# Predictions of a model fitted to DFT for possibly hypothetical materials

GaCu₂SnPd₃Pt in P4mm, no. 99 by ML-r2SCAN → dip position in the reflection spectrum 508 nm